Q: What does ML-DFT (r2SCAN) give for MgIr₄Sn₆ (I4̄2m, #121)?
A: The cohesive energy of the solid is 4.79 eV/atom.

Task: estimate the ML-DFT (r2SCAN) result for HfNi₁₂Ga₃ (Im3̄m, #229).
Answer: energy of the lowest non-ferromagnetic order relative to the ferromagnetic state 9 meV per magnetic atom

Task: estimate the ML-r²SCAN+U result for ScTiO₃ (Pnma, #62).
Answer: elastic stiffness C12 153 GPa

Q: What does ML-r²SCAN and HSE06 give for Gd9Al2Zn3BS21 (P63)?
A: The integrated IR intensity (strongest peak) is 2037 km/mol.

Q: What does ML-r²SCAN shifted to the HSE06 gap give for Ho₂Sn₆Bi₄O₂₁ (C2, #5)?
A: The direct optical absorption coefficient α at λ = 589 nm is 0.0 per μm.

Q: What does ML-DFT (r2SCAN) give for YV₆Mo₂ (C2/m, #12)?
A: The minimum unscreened plasma frequency is 2.32 eV.

Task: estimate the ML-DFT (r2SCAN) result for Co₃Ir₄ (Cmmm, #65).
Answer: cohesive energy of the solid 6.03 eV/atom

Q: What does ML-DFT (r2SCAN) give for Ag₂InFeO₄ (P3̄m1, #164)?
A: The vib. free energy (1000 K) is -285 meV/atom.